Surrogate-model predictions

Within ML-HSE06, the Be_Zr-C_O complex in monoclinic ZrO2 (P21/c) (remark: shallow levels aren't counted) is found to have a depth of the 0/-4 level below the CBM of 1.33 eV.

La substituting for Mo paired with an O atom occupying a S site in 2H-MoS2 (P63/mmc) was studied in ML-predicted HSE06 (remark: shallow levels aren't counted), where its transition level below conduction band (+1/0) equals 1.35 eV.